# ML estimates for possibly hypothetical materials (not simulated directly)

- Ca0.7Sc0.3O1.15–GaN interface: ML-r²SCAN with hybrid band edges (remark: a learned potential made the glass; this method failed a lab check) conduction band offset (insulator minus the semiconductor) 1.36 eV
- Ba2Ta2O7–InSb interface: ML-r²SCAN with hybrid band edges (remark: a learned potential made the glass; this method failed a lab check) conduction band offset (insulator minus the semiconductor) 3.17 eV
- Tm0.6Ga0.4O1.5–1L WS2 interface: ML-r²SCAN with hybrid band edges (remark: a learned potential made the glass; this method failed a lab check; 4f levels left out) conduction band offset (insulator minus the semiconductor) 1.86 eV
- Zn0.6Sc0.4O1.2–GaN interface: ML-r²SCAN with hybrid band edges (remark: a learned potential made the glass; this method failed a lab check) conduction band offset (insulator minus the semiconductor) 0.41 eV
- Mg0.7Y0.3O1.15–GaN interface: ML-r²SCAN with hybrid band edges (remark: a learned potential made the glass; this method failed a lab check) conduction band offset (insulator minus the semiconductor) 1.06 eV
- Ca0.6Si0.4O1.4–GaN interface: ML-r²SCAN with hybrid band edges (remark: a learned potential made the glass; this method failed a lab check) conduction band offset (insulator minus the semiconductor) 2.45 eV
- Y0.6Al0.4O1.09N0.27–InAlAs2 interface: ML-r²SCAN with hybrid band edges (remark: a learned potential made the glass; this method failed a lab check) conduction band offset (insulator minus the semiconductor) 1.63 eV
- TixZr1−xO2 (x = 0.9)–InGaAs2 interface: ML-r²SCAN with hybrid band edges (remark: a learned potential made the glass; this method failed a lab check) conduction band offset (insulator minus the semiconductor) 1.45 eV
- Hf0.8Y0.2O1.9–Ga2AsP interface: ML-r²SCAN with hybrid band edges (remark: a learned potential made the glass; this method failed a lab check) conduction band offset (insulator minus the semiconductor) 1.67 eV
- amorphous AlGaO3 on InAs: ML-r²SCAN with hybrid band edges (remark: a learned potential made the glass; this method failed a lab check) conduction band offset (insulator minus the semiconductor) 2.22 eV
- amorphous Ga0.8Hf0.2O1.37N0.15 on monolayer MoS2: ML-r²SCAN with hybrid band edges (remark: a learned potential made the glass; this method failed a lab check) conduction band offset (insulator minus the semiconductor) 0.73 eV
- YO1.29N0.14–SiGe interface: ML-r²SCAN with hybrid band edges (remark: a learned potential made the glass; this method failed a lab check) conduction band offset (insulator minus the semiconductor) 1.68 eV